Estimates for ideal, clean interfaces

InSe(0001) [P-6m2] on a trigonal CaMg2Bi2(0001) substrate by ML-estimated r2SCAN+rVV10 → interfacial work of separation 0.3 J/m^2